Properties predicted by machine learning for materials that may not exist:

When monoclinic Mn$_{2}$Hf$_{3}$O$_{8}$ (#12) is calculated with ML-r2SCAN, the electronic contribution to the dielectric constant from r2SCAN is 4.12.
We ran ML-r2SCAN on monoclinic Ba(AtO$_{3}$)$_{2}$·H$_{2}$O (#15) and found that its electronic contribution to the dielectric constant from r2SCAN is 3.82.
When Ba2CaIrO6 (Fm-3m) is calculated with ML-r2SCAN and HSE06, the ε$_{∞}$ is 4.96.
When monoclinic PuZrF$_{7}$ (#4) is calculated with ML-r2SCAN+U and HSE06, the ε$_{∞}$ is 2.20.
We ran ML-r2SCAN and r2SCAN+rVV10 on BaCdCuNiTe4 (P3) and found that its ε$_{∞}$ is 12.1.
When orthorhombic YGa$_{2}$P$_{3}$ (#36) is calculated with ML-r2SCAN, the electronic contribution to the dielectric constant from r2SCAN is 10.1.
When orthorhombic Ra$_{2}$Na$_{4}$NiH$_{12}$ (#74) is calculated with ML-HSE06, the ε$_{∞}$ is 3.53.
We ran ML-HSE06 on tetragonal Ag$_{2}$NbCl$_{6}$ (#136) and found that its ε$_{∞}$ is 4.06.
When Zn4SbS2Cl (I-42m) is calculated with ML-r2SCAN, the electronic contribution to the dielectric constant from r2SCAN is 6.48.
We ran ML-HSE06 on Nb2O5 (C2/m) and found that its ε$_{∞}$ is 4.40.
We ran ML-r2SCAN on trigonal RaBi$_{2}$O$_{6}$ (#162) and found that its ε$_{∞}$ is 4.02.
When trigonal LaYSiSb$_{4}$Pt$_{2}$S$_{13}$ (#149) is calculated with ML-HSE06, the ε$_{∞}$ is 8.5.